| crystal | space group | theory | remark | result |
|---|---|---|---|---|
| Fr3Hg2RuPbF12 | P-1 | ML-hybrid DFT (HSE06) | - | predicted band gap 2.3 eV |
| monoclinic CaRhBi (100) surface | #14 | ML-DFT (r2SCAN) | - | surface energy 0.7 J/m2 |
| monoclinic LaAsO₃ (10-2) surface | #14 | ML-r2SCAN+rVV10 | - | ionization potential (IP) 5.7 eV |
| amorphous SiO2/HfO2 with an oxide layer of 75% Ti and 25% B | - | ML-DFT (r2SCAN) | a learned potential made the glass; this method failed a lab check; the HfO2 is largely crystalline | threshold voltage shift ΔVth -0.10 V |